Machine-learning estimates, not calculations

zinc-blende ZnSe, Be on the Zn sublattice in the first coordination shell of an empty Zn lattice site by estimated HSE06 (remark: shallow levels aren't counted) -> -1/-2 ionization level above the VBM 0.8 eV
InGaZnO4 (space group P2/m), nearest-neighbor pair of an indium vacancy and yttrium at a gallium site, an ordered alloy by surrogate HSE06 (remark: shallow levels aren't counted) -> transition level above valence band (-2/-3) 1.54 eV
zinc-blende SiGe (space group F-43m), As substituting for Si paired with a Li atom occupying a Ge site, an ordered alloy by surrogate HSE06 (remark: shallow levels aren't counted) -> ε(0/-1) referenced to the valence band edge 0.37 eV
Y3Al5O12 (space group Ia-3d), S_i carrying total charge 0, garnet by ML-predicted r2SCAN -> rate-limiting migration barrier 0.86 eV
rutile TiO2, 1NN complex of S at a site normally held by O with a single Mn interstitial by estimated HSE06 -> binding energy for S_O(0) + Mn_i(0) → S_O–Mn_i(0) 0.12 eV
α-quartz SiO2, interstitial Na atom and an interstitial C atom side by side by ML-predicted HSE06 -> complex binding energy with E_F at mid-gap 0.48 eV
quartz-type GeO2, Al substituting for Ge next to substitutional Zn on the Ge sublattice by ML-estimated HSE06 (remark: shallow levels aren't counted) -> 0/-1 level relative to the VBM 1.82 eV
bixbyite In2O3, P_O-Zn_In pair by ML-estimated HSE06 -> binding energy of the +4 complex 3.33 eV
β-Si3N4, nearest-neighbour pair of the Si interstitial and one Mn atom in an interstitial position by ML-HSE06 (remark: shallow levels aren't counted) -> transition level above valence band (-1/-2) 5.23 eV
wurtzite GaN (space group P63mc), Y on Ga's site next to interstitial Cu by estimated HSE06 -> energy gain upon Y_Ga(0) + Cu_i(-1) → Y_Ga–Cu_i(-1) 0.43 eV
monoclinic HfO2, N on O's site next to Na on Hf's site by surrogate HSE06 -> binding energy of the pair in charge state -4 -1.07 eV
zinc-blende GaSb, extra, interstitial gallium atom beside interstitial chromium by estimated HSE06 -> binding energy of the pair in charge state +1 0.65 eV
cubic Y2O3 (space group Ia-3), complex of the Zn-on-Y substitution and a single Sr atom replacing Y at nearest-neighbour separation by ML-estimated HSE06 -> binding energy (positive if they attract) (Sr_Y(-1) + Zn_Y(-1) → Sr_Y–Zn_Y(-2)) 0.02 eV
C (space group Fd-3m), nearest-neighbour configuration of an extra Cu atom between lattice sites and substitutional F on the C site by ML-HSE06 -> association energy for F_C(-1) + Cu_i(-1) → F_C–Cu_i(-2) 4.66 eV
bulk 2H-WSe2, C_Se-Zr_W complex by ML-predicted HSE06 -> binding energy associated with C_Se(0) + Zr_W(0) → C_Se–Zr_W(0) 0.5 eV
zircon (ZrSiO4), As_Zr-Mg_Si pair by surrogate HSE06 -> energy gain upon As_Zr(+1) + Mg_Si(+1) → As_Zr–Mg_Si(+2) 0.86 eV
zinc-blende ZnTe, Mg on Zn's site next to Ti on Zn's site by estimated HSE06 -> binding energy (attraction positive) for Mg_Zn(0) + Ti_Zn(+1) → Mg_Zn–Ti_Zn(+1) 0.08 eV
α-Al2O3, first-neighbour pair formed by Mg at a site normally held by Al and the W_Al substitutional defect by ML-estimated HSE06 (remark: shallow levels aren't counted) -> energy of the -2/-3 transition above the valence band top 7.76 eV
Hf0.5Zr0.5O2 in hafnia's polar orthorhombic form, with Hf and Zr in alternate (001) planes, Ta_Hf substitutional defect with As on the Zr sublattice as its nearest neighbour by ML-HSE06 (remark: shallow levels aren't counted) -> E(+2/0) − E_VBM 3.33 eV
silicon, Sn on a lattice site next to a vanadium interstitial by surrogate HSE06 -> E<sub>bind</sub> for Sn<sub>Si</sub><sup>0</sup> + vanadium<sub>i</sub><sup>1+</sup> -> (Sn<sub>Si</sub>–vanadium<sub>i</sub>)<sup>1+</sup> (positive means attraction) 0.17 eV
2H-MoS2 (space group P63/mmc), Ta on the Mo sublattice directly beside substitutional Re on the Mo site by ML-estimated HSE06 -> complex binding energy with E_F at mid-gap 0.36 eV
Cu2O (space group Pn-3m), +4 state of interstitial Si atoms, cuprite by estimated HSE06 -> migration barrier 1.44 eV
zinc-blende GaP (space group F-43m), first-neighbour pair formed by the Be-on-Ga substitution and C substituting for P by ML-estimated HSE06 -> binding energy for all-neutral constituents -0.41 eV
hafnon, HfSiO4, nearest-neighbor pair of Y on the Hf site and Nb on the Si site by ML-predicted HSE06 -> binding energy for all-neutral constituents 4.78 eV